Task: estimate the ML-r2SCAN and HSE06 result for CuAgSr2F8 (space group P-1, #2).
Answer: ε_s 7

Q: What does ML-r2SCAN and r2SCAN+rVV10 give for AgKTe (space group P4/nmm, #129)?
A: The ε_s is 10.

Task: estimate the ML-r²SCAN result for AlInMgTe4 (space group I-4, #82).
Answer: ε_s 10

Q: What does ML-r²SCAN give for Ca5Ta4O15 (space group P-3c1)?
A: The ε_s is 36.

Task: estimate the ML-r2SCANh result for Zn2MgTe3 (space group Cc, #9).
Answer: ε_s 9

Q: What does ML-r²SCAN give for PtSrF6 (space group P-31c, #163)?
A: The ε_s is 5.0.

Task: estimate the ML-r2SCAN+U+rVV10 and HSE06 result for PtCoCa10O12 (space group R3m, #160).
Answer: ε_s 15

Task: estimate the ML-r²SCAN result for HfCuNaS3 (space group Cmcm, #63).
Answer: ε_s 37